Machine-learning estimates, not calculations

compound & space group & system & functional & remark & result \\
\hline
diamond cubic Si & Fd-3m & interstitial F next to interstitial K & ML-predicted hybrid DFT (HSE06) & - & pairing energy for E_F at the VBM (positive if bound) -0.08 eV \\
ferroelectric orthorhombic HfO2 & - & substitutional W impurity at the Hf site neighboring a substitutional W impurity at the Hf site & ML-hybrid DFT (HSE06) & shallow levels aren't counted & E(3+/2+) - E_VBM 2.81 eV \\
wurtzite AlN & - & substitutional Li impurity at the Al site neighboring interstitial N & ML-predicted hybrid DFT (HSE06) & shallow levels aren't counted & E(3+/2+) - E_VBM 0.12 eV \\
β-Ga2O3 & - & substitutional Cu impurity at the Ga site neighboring a vacant Ga site & ML-predicted hybrid DFT (HSE06) & - & pairing energy for Cu_{Ga}^{×} + Va_{Ga}′ -> (Cu_{Ga}–Va_{Ga})′ (positive if bound) 0.76 eV \\
4H-SiC & P63mc, hexagonal & substitutional Ge impurity at the Si site neighboring Co at an interstitial site & ML-predicted hybrid DFT (HSE06) & shallow levels aren't counted & E(0/1-) - E_VBM 3.04 eV \\
ordered zincblende In0.5Ga0.5As & - & interstitial Ni (Ni_{i}) diffusion, doubly positive & surrogate DFT (r2SCAN) & - & migration barrier 0.59 eV \\
monoclinic ZrO2 & - & substitutional In impurity at the Zr site neighboring F at an interstitial site & ML-hybrid DFT (HSE06) & - & pairing energy for neutral pair from neutral constituents (positive if bound) 1.46 eV \\
2H-WS2 & - & substitutional Al impurity at the W site neighboring a substitutional Mo impurity at the W site & ML-predicted hybrid DFT (HSE06) & - & pairing energy for Al_{W}′′′ + Mo_{W}^{×} -> (Al_{W}–Mo_{W})′′′ (positive if bound) -0.24 eV \\
low quartz (SiO2) & - & substitutional Ag impurity at the Si site neighboring H at an interstitial site & ML-estimated hybrid DFT (HSE06) & shallow levels aren't counted & E_CBM - E(2-/4-) 0.01 eV \\
theta-Al2O3 & - & substitutional Re impurity at the Al site neighboring a vacant O site & ML-estimated hybrid DFT (HSE06) & - & pairing energy for Re_{Al}^{•} + Va_{O}^{×} -> (Re_{Al}–Va_{O})^{•} (positive if bound) 1.02 eV \\
wurtzite GaN & - & substitutional Si impurity at the Ga site neighboring a substitutional Y impurity at the Ga site & ML-estimated hybrid DFT (HSE06) & - & pairing energy for Si_{Ga}^{•} + Y_{Ga}^{×} -> (Si_{Ga}–Y_{Ga})^{•} (positive if bound) 0.14 eV \\
cubic GaAs & - & substitutional Ta impurity at the Ga site neighboring a substitutional Ta impurity at the Ga site & surrogate hybrid DFT (HSE06) & - & pairing energy for Ta_{Ga}^{•} + Ta_{Ga}^{•} -> (Ta_{Ga}–Ta_{Ga})^{••} (positive if bound) 0.12 eV \\
diamond (C) & - & substitutional Ba atom neighboring a substitutional O atom & ML-estimated hybrid DFT (HSE06) & shallow levels aren't counted & E_CBM - E(1-/2-) 1.35 eV \\
BN & F-43m, cubic & substitutional Mg impurity at the B site neighboring a vacant B site & estimated hybrid DFT (HSE06) & - & pairing energy for Mg_{B}′ + Va_{B}′′ -> (Mg_{B}–Va_{B})′′′ (positive if bound) -0.16 eV \\
B4 ZnO & - & substitutional Na impurity at the Zn site neighboring a substitutional Na impurity at the Zn site & estimated hybrid DFT (HSE06) & - & pairing energy for Na_{Zn}′ + Na_{Zn}′ + h⁺ -> (Na_{Zn}–Na_{Zn})′ (positive if bound) -0.07 eV \\
HfZrO4 & Pc & Br on O's site next to Ti on Zr's site, an ordered alloy & ML-predicted hybrid DFT (HSE06) & - & pairing energy for Br_{O}^{×} + Ti_{Zr}′ -> (Br_{O}–Ti_{Zr})′ (positive if bound) 0.95 eV \\
rutile TiO2 & - & substitutional In impurity at the Ti site neighboring a substitutional Nb impurity at the Ti site & ML-hybrid DFT (HSE06) & - & pairing energy for In_{Ti}^{•} + Nb_{Ti}^{•} -> (In_{Ti}–Nb_{Ti})^{••} (positive if bound) 0.02 eV \\
hafnon (HfSiO4) & - & substitutional Ga impurity at the Si site neighboring a substitutional P impurity at the Hf site & estimated hybrid DFT (HSE06) & - & pairing energy for Ga_{Si}′ + P_{Hf}′′′ -> (Ga_{Si}–P_{Hf})′′′′ (positive if bound) -0.57 eV \\